Pt7RuCu2FeMnTi2 (space group P1); ML-r2SCAN; rms Fermi velocity ⟨v_F²⟩^(1/2): 3.08 ×10⁵ m/s
W3Si2 (space group P4/mbm); ML-r2SCAN; rms Fermi velocity ⟨v_F²⟩^(1/2): 4.33 ×10⁵ m/s
NbSc4Ge3 (space group I4/mcm); ML-r2SCAN; rms Fermi velocity ⟨v_F²⟩^(1/2): 2.17 ×10⁵ m/s
In3RuY (space group Pm-3m); ML-r2SCAN; rms Fermi velocity ⟨v_F²⟩^(1/2): 4.94 ×10⁵ m/s
AlTaZr2B8 (space group P6/mmm); ML-r2SCAN; rms Fermi velocity ⟨v_F²⟩^(1/2): 6.93 ×10⁵ m/s
Y3Ni2Si4 (space group C2/m); ML-r2SCAN; rms Fermi velocity ⟨v_F²⟩^(1/2): 4.04 ×10⁵ m/s
NaIn5Si3PdPt15 (space group R3m); ML-r2SCAN; rms Fermi velocity ⟨v_F²⟩^(1/2): 5.02 ×10⁵ m/s
Al3PdTh (space group I4mm); ML-r2SCAN; rms Fermi velocity ⟨v_F²⟩^(1/2): 6.11 ×10⁵ m/s
NiIr3Zr4 (space group Pm); ML-r2SCAN; rms Fermi velocity ⟨v_F²⟩^(1/2): 3.09 ×10⁵ m/s
AuRh4RuIr3Cu4In3 (space group I4/mmm); ML-r2SCAN; rms Fermi velocity ⟨v_F²⟩^(1/2): 3.49 ×10⁵ m/s
NbIn5AgSn5 (space group Pmn21); ML-r2SCAN; rms Fermi velocity ⟨v_F²⟩^(1/2): 5.46 ×10⁵ m/s
Mn4YSr3Te12 (space group Pmm2); ML-r2SCAN+U; rms Fermi velocity ⟨v_F²⟩^(1/2): 4.56 ×10⁵ m/s
SnGaY (space group I41md); ML-r2SCAN; rms Fermi velocity ⟨v_F²⟩^(1/2): 5.27 ×10⁵ m/s
Nb12CuSn2P2Rh (space group Pm); ML-r2SCAN; rms Fermi velocity ⟨v_F²⟩^(1/2): 2.38 ×10⁵ m/s
AlSc8P3Te4 (space group R-3m); ML-r2SCAN; rms Fermi velocity ⟨v_F²⟩^(1/2): 4.18 ×10⁵ m/s
IrCo2Sc4 (space group R-3m); ML-r2SCAN; rms Fermi velocity ⟨v_F²⟩^(1/2): 2.77 ×10⁵ m/s
Cu8Hf14CaP12 (space group C2/m); ML-r2SCAN; rms Fermi velocity ⟨v_F²⟩^(1/2): 3.86 ×10⁵ m/s
Ga5W6Ge (space group Cmmm); ML-r2SCAN; rms Fermi velocity ⟨v_F²⟩^(1/2): 5.58 ×10⁵ m/s
Ta2W3Ti3 (space group Immm); ML-r2SCAN; rms Fermi velocity ⟨v_F²⟩^(1/2): 3.62 ×10⁵ m/s
PdSrIr (space group Pnma); ML-r2SCAN; rms Fermi velocity ⟨v_F²⟩^(1/2): 3.77 ×10⁵ m/s
Al13Y3 (space group Amm2); ML-r2SCAN; rms Fermi velocity ⟨v_F²⟩^(1/2): 5.99 ×10⁵ m/s
CoPd2Mn3 (space group P4/mmm); ML-r2SCAN; rms Fermi velocity ⟨v_F²⟩^(1/2): 5.86 ×10⁵ m/s
Sc2VRu3 (space group P-3m1); ML-r2SCAN; rms Fermi velocity ⟨v_F²⟩^(1/2): 6.12 ×10⁵ m/s
Pd6Ba2BP (space group R-3m); ML-r2SCAN; rms Fermi velocity ⟨v_F²⟩^(1/2): 3.01 ×10⁵ m/s